Estimates, from a fitted model

For each compound: ML-estimated mean atomic volume [Å³]; ML-estimated bulk modulus [GPa]
Fe5Zn2V6O24, 12.4 110
LiDFP (space group Pnma, orthorhombic), 12.9 18.7
Cs3Ga4Mn2As11, 27 30.4
SrSnHg, 29 41.2
CeCo2Ga2C, 14.5 131
Ga2Zn3O6, 11.3 166
AsH6Se2Br, 16.6 10.7
Yb0.2Ho0.8Ni2Ge2, 15.9 121
AuIO, 23 35.1
Na2Cr3O2F6, 12.0 72
Sc4YSn3, 24 73
Ga9BMo4 (space group P6_3/mmc, hexagonal), 15.0 145
Rb2Bi3SbO8, 17.8 52
AlH5O5I3N, 16.7 16.3
KTiBiS4, 25 27.2
PH3CaC2O3, 11.3 31.0
KAg7(MnO3)2, 15.5 75
InH10N2Br5O, 15.3 14.9
Y2.91Dy0.09Ni0.5SiS7, 20 72
indium dihydride (space group Fm-3m, cubic), 15.3 19.3
KPt, 29 32.9
Mn6OsS2, 13.5 120
CrAg3BrO4, 16.3 51
K4As2O9N3F7, 15.1 19.4
Mn17Si2N4 (space group P2_1/m, monoclinic), 11.3 143
InHCl2, 24 12.0
CsCuP, 28 30.3
CaEu2Bi2, 36 35.4
KNbCs3O4F, 22 33.8
La3Fe2N6 (space group I4/mmm, tetragonal), 13.8 142
CsClI4O12 (space group P-1, triclinic), 17.4 23.4
Li9K4O3, 24 15.5